Compound, Method, Remark, Elastic modulus (E) [GPa]
amorphous Si75H14B11 at 2.279 g/cm³, ML-r²SCAN+rVV10, a learned potential made the glass, 109
amorphous Al47Si28Zr25 oxide, ML-r²SCAN+rVV10, a learned potential made the glass, 114
"In–Ba–O glass (34 at.% In, 7.5 at.% Ba and 58.5 at.% O)", ML-r²SCAN+rVV10, a learned potential made the glass, 84
GeSbTeSe glass (atomic ratio Ge:Sb:Te:Se = 3:21:19:57), ML-r²SCAN+rVV10, a learned potential made the glass, 19
"HfN glass (atomic ratio Hf:N = 79:21, mass density 2.411 g cm⁻³)", ML-r²SCAN+rVV10, a learned potential made the glass, 139
amorphous Fe54B22Co24, ML-r²SCAN, a learned potential made the glass; the modulus is about 15% above a fully relaxed glass's, 183
GaGeSe glass (atomic ratio Ga:Ge:Se = 15:7:78), ML-r²SCAN+rVV10, a learned potential made the glass, 18
GeTeS glass (atomic ratio Ge:Te:S = 37:20:43), ML-r²SCAN+rVV10, a learned potential made the glass, 22
"Zr–P–O–N glass (25.7 at.% Zr, 8.1 at.% P, 55.6 at.% O and 10.6 at.% N)", ML-r²SCAN+rVV10, a learned potential made the glass, 119
GeAsTeSe glass (atomic ratio Ge:As:Te:Se = 31:8:19:42), ML-r²SCAN+rVV10, a learned potential made the glass, 20
"Ta–W–Ti–O glass (15 at.% Ta, 7.4 at.% W, 6 at.% Ti and 71.6 at.% O)", ML-r²SCAN+rVV10, a learned potential made the glass, 72
amorphous Ti67Co33 oxynitride with 21% N, ML-r²SCAN+rVV10, a learned potential made the glass, 135
"FeMgH glass (atomic ratio Fe:Mg:H = 53:13:34, mass density 1.552 g cm⁻³)", ML-r²SCAN+rVV10, a learned potential made the glass, 85
amorphous Nb38Sc33Al25B4 oxynitride with 25% N, ML-r²SCAN+rVV10, a learned potential made the glass, 135
amorphous Y59Si41 oxynitride with 50% N, ML-r²SCAN+rVV10, a learned potential made the glass, 124
amorphous Al51Si27Au22 oxide, ML-r²SCAN+rVV10, a learned potential made the glass, 94
"Al–Pb–Si–O glass (28.1 at.% Al, 11.7 at.% Pb, 2.1 at.% Si and 58.1 at.% O)", ML-r²SCAN+rVV10, a learned potential made the glass, 76
"Si–B–O–N glass (24.6 at.% Si, 11.1 at.% B, 61.1 at.% O and 3.2 at.% N)", ML-r²SCAN+rVV10, a learned potential made the glass, 55
amorphous Sn40Ga34Zn26 oxide, ML-r²SCAN+rVV10, a learned potential made the glass, 119
glassy CaTiBa (atomic ratio Ca:Ti:Ba = 58:23:19), ML-r²SCAN, a learned potential made the glass; the modulus is about 15% above a fully relaxed glass's, 18
amorphous C38H38B8N16 at 2.918 g/cm³, ML-r²SCAN+rVV10, a learned potential made the glass, 492
"Ti–Zr–O glass (27 at.% Ti, 6.3 at.% Zr and 66.7 at.% O)", ML-r²SCAN+rVV10, a learned potential made the glass, 128
amorphous Ti7Si19S74, ML-r²SCAN+rVV10, a learned potential made the glass, 14
amorphous As48Se52, ML-r²SCAN+rVV10, a learned potential made the glass, 16